melt-quenched amorphous Ga16Te65S19 (at.%) by ML-r²SCAN with HSE06's shift (remark: a learned potential made the glass; this method failed a lab check) → predicted Tauc gap energy E_T 0.63 eV
melt-quenched amorphous (P2O5)0.37(ZrO2)0.562(HfO2)0.068 by ML-r²SCAN+rVV10 (remark: a learned potential made the glass) → energy of formation ΔE_f -3.00 eV/atom
MnSn4S5 (I4, #79) by ML-r2SCAN → modulus of rigidity 22.2 GPa
CaZrO3/YSc0.5In0.5O3 heterojunction (substrate: Ba0.5Sr0.5TiO3(001)) by an ML model of a dielectric-dependent hybrid + spin-orbit coupling (remark: this method failed a lab check) → valence-band edge of CaZrO3 above that of YSc0.5In0.5O3 -0.44 eV